formula; symmetry; system; functional; remark; result
Ra2SiS4; Pnma; S on Si's site; ML-r2SCAN with HSE06 band edges; further charges may be stable; ε(-/0) − E_v 1.99 eV
Tc₅Ge₃; Pbam; -; ML-r²SCAN; -; room-temperature resistivity 164 μΩ cm
amorphous Hf66Ta21Ni13 oxide; -; -; ML-r²SCAN; a learned potential made the glass; static dielectric constant 18.9
YTaCuNiO₆; P1̄; -; ML-r²SCAN; -; bulk modulus K 166 GPa
Re₂OF₈; C2/m; -; ML-HSE; -; estimated band gap 0.82 eV
MoOsC; P6₃mc; -; ML-r²SCAN; -; heat of formation 0.06 eV per atom
4H-SiC(0001̄) covered by Y₃Ge₅; -; -; ML-r²SCAN; -; areal energy density of the interface 1.52 J m⁻²
amorphous Hf93Mo7 oxide; -; -; ML-r²SCAN; a learned potential made the glass; static dielectric constant 19.0
Ta2O5; C2/c; O migration by the vacancy mechanism, charge: -2, path: the easiest; ML-r2SCAN on a learned potential's paths; -; E_m 1.32 eV
Ti₈Ag; I4/mmm; -; ML-r²SCAN; -; estimated band gap 0.00 eV
Mg₃CuBiS₇; P6₃; copper antisite on the magnesium site, in the growth that favours it most; ML-r2SCAN with HSE06 band edges; further charges may be stable; defect formation energy with E_F halfway between the VBM and CBM 0.39 eV
amorphous Ga44Sb6Se45Te5; -; -; ML-HSE; a learned potential made the glass; estimated band gap (tail states excluded) 2.23 eV
BeTe(110) covered by HfNi₂Ga; -; -; ML-r²SCAN; -; areal energy density of the interface 0.58 J m⁻²
Cu alloyed with H (T = 750 K); -; -; ML-r²SCAN; -; segregation free energy at grain boundaries (ΔF_seg) -0.20 eV
(100)-oriented La₄RhTe₃ surface; I4₁32; -; ML-r2SCAN+rVV10; -; work function Φ 3.16 eV
MgSn₂O₃; Pnma; aluminum-on-magnesium substitution, in the growth that favours it most; ML-r2SCAN with HSE06 band edges; further charges may be stable; defect formation energy with E_F halfway between the VBM and CBM 0.92 eV
CeHf₃O₈; P1; scandium-on-hafnium substitution; an ML model of the study of a defect (r2SCAN, against HSE06's band edges); further charges may be stable; ΔE_f of the defect at midgap under optimal growth conditions for its formation 0.80 eV
(101)-oriented GeMg₂ surface; I4̄2d; from the bulk band edges; ML-HSE; -; ionization energy 3.74 eV
Sr₂HfO₄; Pbam; oxygen self-interstitial, in the growth that favours it most; ML-r2SCAN with HSE06 band edges; further charges may be stable; defect formation energy with E_F halfway between the VBM and CBM 0.96 eV
R-3m BaTiF6(01-12) on F-43m AlSb(110); -; -; ML-r2SCAN+rVV10 with HSE06 band edges; -; VBO (film relative to the substrate) -6.02 eV
Fe₂AlTe₄; Pnma; -; ML-r²SCAN; -; bulk modulus K 42.2 GPa
Ag₂MgGa; Fmmm; -; ML-r²SCAN; -; intraband plasma frequency 7.44 eV
amorphous Y59Fe23Sr18 oxynitride with 47% N; -; -; ML-r2SCAN with HSE06's shift; "a learned potential made the glass; this method failed a lab check"; estimated Tauc bandgap E_g 2.98 eV
amorphous SiO2/HfO2 with an oxide layer of 75% Ra and 25% La; -; -; ML-r²SCAN; "a learned potential made the glass; this method failed a lab check; the HfO2 is largely crystalline"; threshold voltage shift ΔV_th -1.025 V